Estimated by a model fitted to DFT

ML-estimated r²SCAN+rVV10 gives Zn(0001) in contact with V2O5(001) (shcherbinaite type) (remark: this method failed a lab check: a work of adhesion's change between two substrates) an interfacial work of separation of 0.66 J m⁻².

ML-estimated r²SCAN+rVV10 predicts that TiSe2(0001) deposited on Lu(10-11) has an interfacial work of separation of 3.04 J m⁻².

ML-estimated r²SCAN+rVV10 predicts that Ba2Nb5O9(001) deposited on BaZrN2(001) (remark: this method failed a lab check: work of separation) has an interfacial work of separation of 2.76 J m⁻².

ML-estimated r²SCAN+rVV10 predicts that Cmcm ScGe(010) on R-3m Ti8C5(01-12) has an interfacial work of separation of 2.21 J m⁻².

ML-estimated r²SCAN+rVV10 predicts that AgMg(110) in contact with ZrO2(101) (tetragonal zirconia structure) (remark: this method failed a lab check: a work of adhesion's change between two substrates) has an interfacial work of separation of 0.96 J m⁻².

ML-estimated r²SCAN+rVV10 predicts that La(111) on MoSi2(101) (molybdenum disilicide structure) (remark: this method has passed no lab check, and failed one on pairs that react) has an interfacial work of separation of 3.15 J m⁻².

ML-estimated r²SCAN+rVV10 predicts that Ta(110) deposited on SrF2(111) (remark: this method failed a lab check: work of separation) has an interfacial work of separation of 0.73 J m⁻².

ML-estimated r²SCAN+rVV10 predicts that Ru(0001) deposited on ZrN(100) has an interfacial work of separation of 3.15 J m⁻².

ML-estimated r²SCAN+rVV10 gives Fm-3m Cu(110) on Pnma SrCaSn(100) (remark: this method failed a lab check: work of separation) an interfacial work of separation of 1.69 J m⁻².

ML-estimated r²SCAN+rVV10 gives KF(100) deposited on Ba3In2O6(001) an interfacial work of separation of 0.39 J m⁻².

ML-estimated r²SCAN+rVV10 gives TiRe(100) deposited on CuAu(101) an interfacial work of separation of 3.63 J m⁻².

ML-estimated r²SCAN+rVV10 predicts that bcc W(110) deposited on AlInP2(001) [zincblende (100)] (remark: this method failed a lab check: work of separation) has an interfacial work of separation of 2.75 J m⁻².

ML-estimated r²SCAN+rVV10 predicts that Nb(110) deposited on Zr3O(10-11) has an interfacial work of separation of 3.34 J m⁻².

ML-estimated r²SCAN+rVV10 gives I4/mcm Mo2B(001) on Fm-3m TbAs(100) an interfacial work of separation of 2.78 J m⁻².

ML-estimated r²SCAN+rVV10 predicts that R-3m Sr3V2O8(01-12) on P42/n Ag4SiO4(101) has an interfacial work of separation of 0.92 J m⁻².

ML-estimated r²SCAN+rVV10 predicts that ZrGe(110) deposited on CdP2(100) (remark: this method failed a lab check: work of separation) has an interfacial work of separation of 1.3 J m⁻².

ML-estimated r²SCAN+rVV10 gives Ir(111) in contact with Ta2Si(101) (CuAl2 type) (remark: this method has passed no lab check, and failed one on pairs that react) an interfacial work of separation of 5.07 J m⁻².

ML-estimated r²SCAN+rVV10 gives Fe(110) in contact with YB6(111) (calcium hexaboride type) (remark: this method has passed no lab check, and failed one on pairs that react) an interfacial work of separation of 3.15 J m⁻².

ML-estimated r²SCAN+rVV10 gives InBi(001) deposited on BaCl2(100) (remark: this method failed a lab check: work of separation) an interfacial work of separation of 0.31 J m⁻².

ML-estimated r²SCAN+rVV10 predicts that Pt3Sn(111) in contact with RhSi(110) (FeSi type) (remark: this method has passed no lab check, and failed one on pairs that react) has an interfacial work of separation of 2.92 J m⁻².

ML-estimated r²SCAN+rVV10 gives CoPt(001) deposited on ThTe(110) an interfacial work of separation of 3.57 J m⁻².

ML-estimated r²SCAN+rVV10 gives Cr2AlC(0001) deposited on Nb6C5(11-1) an interfacial work of separation of 4.13 J m⁻².

ML-estimated r²SCAN+rVV10 predicts that ScNi2(111) deposited on In2Si2O7(010) (remark: this method failed a lab check: work of separation) has an interfacial work of separation of 3.26 J m⁻².

ML-estimated r²SCAN+rVV10 predicts that Hf(0001) in contact with HfSiO4(101) (zircon type) (remark: this method failed a lab check: a work of adhesion's change between two substrates) has an interfacial work of separation of 1.97 J m⁻².